All values below are estimates from a machine-learned model of what the named method would give, not calculations or measurements. Some random noise has been added.

Checked the ML-estimated HSE06 hybrid DFT binding energy for the Al-on-Te substitution paired with substitutional Cd on the Te site at nearest-neighbour distance in ML MoTe2 (remark: all defects neutral) and got 0.8 eV.
For interstitial F next to interstitial Li in anatase TiO2 (I41/amd), ML-estimated HSE06 hybrid DFT gives the association energy (positive means attraction) for neutral pair from neutral constituents as 3.3 eV.
For Co(0001) on Ta2O5(100) (B-type pentoxide type) with 6.2 atoms/nm² of H between them (remark: not checked against measurements), the work of separation expected from ML-estimated r2SCAN meta-GGA is 0.7 J m-2.
Density functional theory with ML-estimated r2SCAN meta-GGA puts the segregation energy (negative when the best interface site is more stable than a site inside the semiconductor) for the Sc2Pt/Si(110) heterointerface hosting the Ti_i defect (remark: an idealized interface) at -1.2 eV.
Result for the indium-sulfur pair (In_Ge–S_Ge) in zinc blende SiGe (ordered alloy), ML-estimated HSE06 hybrid DFT level, complex binding energy (neutral defects, energy cost of separating the pair): 1.5 eV.
For the binding energy (> 0 is attractive) for neutral pair from neutral constituents of a defect pair of Co at an interstitial site and Ru at an interstitial site (Co_{i}–Ru_{i}) in GaSb-I, ML-estimated HSE06 hybrid DFT yields 1.3 eV.
In ML-estimated HSE06 hybrid DFT, the pairing energy (positive if bound) for neutral defects associated with the manganese-copper pair (Mn(Ge)–Cu(i)) in zinc blende GeSi (F-43m, alloy in an ordered configuration) is about 1.6 eV.
The ML-estimated HSE06 hybrid DFT functional places the binding energy for neutral pair from neutral constituents (positive if bound) for a F_{i}-Ru_{i} pair in cubic Y2O3 at 3.71 eV.
The ML-estimated HSE06 hybrid DFT data give the binding energy (positive if they attract) (between neutral defects) for vanadium on Si's site next to W on Si's site in diamond cubic Si (Fd-3m) as about 2.20 eV.
